In0.625Ga0.375As0.8125P0.1875/Al0.75Ga0.25As0.5625Sb0.4375 on In0.25Ga0.75As(001) / ML-HSE06 with spin–orbit coupling (remark: this method failed a lab check) / conduction band offset Ec(Al0.75Ga0.25As0.5625Sb0.4375) − Ec(In0.625Ga0.375As0.8125P0.1875) 0.8 eV
CdSe/AlAs0.1875Sb0.8125 on InAs(110) / ML-HSE06 with spin–orbit coupling (remark: this method failed a lab check) / conduction band offset Ec(AlAs0.1875Sb0.8125) − Ec(CdSe) 1.2 eV